# Learned estimates of DFT results for real and hypothetical materials (not simulated directly)

Calculations on Tm4BeTe3 (R-3m) with ML-r2SCAN meta-GGA (remark: 4f levels left out) yield a predicted band gap of 0.00 eV.